crystal	symmetry	theory	bare conduction-electron plasma energy E<sub>p</sub> [eV]
hexagonal Ti<sub>4</sub>SiInAs<sub>2</sub>	P-6m2	ML-r²SCAN	2.56
SrSc2Ag9	R-3m	ML-r²SCAN	4.07
cubic LuSe	Fm-3m	ML-r2SCAN+rVV10	6.86
orthorhombic BaCoGa<sub>2</sub>	Cmcm	ML-r²SCAN	2.85
YAl14Os2	P6/mmm	ML-r²SCAN	3.23
orthorhombic Mn<sub>2</sub>AsP	Pmn2<sub>1</sub>	ML-r²SCAN	3.29
ScAl15InRh4Au2	R3m	ML-r²SCAN	3.78
tetragonal Zn<sub>2</sub>Fe<sub>17</sub>Ge<sub>9</sub>Pt<sub>4</sub>	I4/mcm	ML-r²SCAN	2.79
Y4Mn3Nb2Au7	Fm-3m	ML-r²SCAN	2.66
rhombohedral BaIr<sub>2</sub>RhGa<sub>4</sub>	R-3m	ML-r²SCAN	3.93
monoclinic Hf<sub>4</sub>Cr<sub>2</sub>In<sub>5</sub>	P2/m	ML-r²SCAN	3.01
Ni5Mg	Cmmm	ML-r²SCAN	5.10
tetragonal MgLa<sub>4</sub>Ag<sub>5</sub>	P4/mmm	ML-r²SCAN	4.20
rhombohedral Nb<sub>3</sub>In	R-3m	ML-r²SCAN	3.66
YSn2	Fd-3m	ML-r²SCAN	4.66
tetragonal Mg<sub>3</sub>Mn<sub>2</sub>Ag<sub>3</sub>Pd	I4mm	ML-r²SCAN	5.84
orthorhombic Sr<sub>2</sub>PdAuAl<sub>4</sub>	Amm2	ML-r²SCAN	4.35
tetragonal Ba<sub>2</sub>PtBiN	P4/mmm	ML-r2SCAN+rVV10	4.54
tetragonal Zr<sub>4</sub>FeAg<sub>3</sub>	I4mm	ML-r²SCAN	3.29
YTi20Zn3Cu16	R3m	ML-r²SCAN	2.01
trigonal MnCuAg<sub>4</sub>	P3m1	ML-r²SCAN	6.52
tetragonal C<sub>2</sub>MnIr	P4/mmm	ML-r²SCAN	4.95
monoclinic Li<sub>8</sub>CdTl<sub>3</sub>	Cm	ML-r²SCAN	4.61
Ag2Ge2In3	C2/m	ML-r²SCAN	5.56
tetragonal Zn<sub>6</sub>Ga<sub>4</sub>CuNi<sub>18</sub>Ir<sub>3</sub>	P4/mmm	ML-r²SCAN	3.63
tetragonal La<sub>5</sub>AgAu<sub>2</sub>	I4/mcm	ML-r²SCAN	2.13
monoclinic In<sub>2</sub>Au<sub>8</sub>Ga	C2/m	ML-r²SCAN	6.31
orthorhombic IrMo<sub>2</sub>	Fmmm	ML-r²SCAN	6.75
orthorhombic ScMg<sub>2</sub>Bi<sub>2</sub>	Cmcm	ML-r²SCAN	3.93
tetragonal Sr<sub>3</sub>Sn<sub>4</sub>Rh<sub>9</sub>N<sub>4</sub>	P4mm	ML-r²SCAN	2.61
YZn4Al	C2/m	ML-r²SCAN	5.24
tetragonal CuPd<sub>7</sub>S<sub>8</sub>	P-4	ML-r²SCAN	1.27